1. interface of NaSbO₃ with Ba₀.₅Sr₀.₅GeO₃, (001) orientation, at the in-plane lattice constant of LaLuO₃: an ML model of a dielectric-dependent hybrid with spin–orbit coupling (remark: this method failed a lab check) electron barrier from the first layer into the second -0.33 eV
2. TaSe₂/1L BiOI: ML-r²SCAN+rVV10 with HSE06 band edges (remark: this method failed a lab check) electron barrier 0.76 eV
3. WMoSe₃S [No. 156], neutral sulfur vacancy defect, under sulfur-rich conditions: ML-r2SCAN formation energy 3.58 eV
4. amorphous Si84Al16 oxynitride with 29% N: ML-r2SCAN (remark: a learned potential made the glass) static dielectric constant 5.67